{"compound": "MnNaI", "space_group": "#164", "method": "ML-r2SCAN+rVV10", "mean electron mass [electron masses]": 1.31}
{"compound": "B₁₆SbAs₈N₇ (114) surface", "space_group": "#82", "method": "ML-r2SCAN", "surface energy [J/m²]": 1.47}